Surrogate-model predictions

germanium, P on the Ge site next to an extra, interstitial Na atom / surrogate HSE06 / pair binding energy at total charge +2 -0.36 eV
wurtzite GaN (P63mc), nearest-neighbour configuration of the Ni-on-Ga substitution and Al occupying one Ga site / ML-predicted HSE06 / binding energy of the pair in charge state 0 -0.02 eV
AlAs (F-43m), Au atom at an interstitial site with charge +1, zinc-blende / ML-predicted r2SCAN / hopping barrier for long-range diffusion 0.43 eV
wurtzite AlN, substitutional P on the Al site as a nearest neighbour of substitutional Ti on the Al site / ML-HSE06 / binding energy (attraction positive) for P_Al(+2) + Ti_Al(0) → P_Al–Ti_Al(+2) 0.22 eV
HfZrO4 (Pc), nearest-neighbour configuration of Ti substituting for Hf and the Mn_Zr substitutional defect, an ordered alloy / ML-HSE06 / binding energy with the Fermi level at the conduction band's bottom -0.82 eV
antiferrodistortive SrTiO3, nearest-neighbour configuration of Cu occupying one Ti site and Ta substituting for Sr / estimated HSE06 / pair binding energy at total charge +4 0.23 eV
Cu2O (Pn-3m), Fe migration by the interstitial mechanism, cuprite, charge 0 / ML-estimated r2SCAN / migration barrier 0.53 eV
InGaZnO4 (P2/m), Li on Zn's site next to Na on In's site, an ordered alloy / surrogate HSE06 / energy gain upon Li_Zn(-1) + Na_In(-1) → Li_Zn–Na_In(-2) -0.04 eV
ferroelectric orthorhombic HfO2, one Ca atom in place of a host Hf atom in the first coordination shell of the P-on-O substitution / ML-estimated HSE06 (remark: shallow levels aren't counted) / transition level for +5/+3 relative to the VBM 1.65 eV
bixbyite diindium trioxide (Ia3̄), sulfur incorporated on the oxygen sublattice adjacent to vanadium in an interstitial position / ML-DFT-HSE06 (remark: shallow levels aren't counted) / ε(2+/1+) − E_v 2.21 eV
bixbyite Sc2O3, Fe_i in charge state 0 / estimated r2SCAN / energy barrier for diffusion (excluding formation) 1 eV
wurtzite ZnO (P63mc), single C interstitial immediately neighbouring B on the Zn sublattice / ML-estimated HSE06 (remark: shallow levels aren't counted) / ε(+3/+2) referenced to the valence band edge 0.73 eV